- ScTaO$_{4}$(110) [P2/c]/BN(100) [F-43m] heterojunction: ML-r2SCAN+rVV10 with HSE06 band edges hole barrier from ScTaO$_{4}$ into BN -2.64 eV
- YScO$_{3}$(100) [Pnma]/GdScO$_{3}$(100) [Pnma] heterojunction: ML-r2SCAN+rVV10 with HSE06 band edges (remark: 4f levels left out) hole barrier from YScO$_{3}$ into GdScO$_{3}$ -0.03 eV
- Li$_{2}$O(111) [Fm-3m]/FeGa$_{3}$(101) [P4$_{2}$/mnm] heterojunction: ML-r2SCAN+rVV10 with HSE06 band edges hole barrier from Li$_{2}$O into FeGa$_{3}$ -2.68 eV
- Cs$_{2}$TeBr$_{6}$(100) [Fm-3m]/Ge(110) [Fd-3m] heterojunction: ML-r2SCAN+rVV10 with HSE06 band edges hole barrier from Cs$_{2}$TeBr$_{6}$ into Ge -1.86 eV
- RbPrSe$_{2}$(10-14) [R-3m]/SiB$_{3}$(100) [Imma] heterojunction, coincidence cell 2: ML-r2SCAN+rVV10 with HSE06 band edges (remark: 4f levels left out) hole barrier from RbPrSe$_{2}$ into SiB$_{3}$ -0.51 eV
- Fm-3m YN(100) on I222 Ag2BaSnSe4(010): ML-r2SCAN+rVV10 with HSE06 band edges hole barrier from YN into Ag$_{2}$BaSnSe$_{4}$ 0.07 eV
- AlNbO$_{4}$(110) [C2/m]/BP(110) [F-43m] heterojunction: ML-r2SCAN+rVV10 with HSE06 band edges hole barrier from AlNbO$_{4}$ into BP -3.20 eV
- ZnS(110) [F-43m]/BaMg$_{2}$Sb$_{2}$(0001) [P-3m1] heterojunction: ML-r2SCAN+rVV10 with HSE06 band edges hole barrier from ZnS into BaMg$_{2}$Sb$_{2}$ -1.50 eV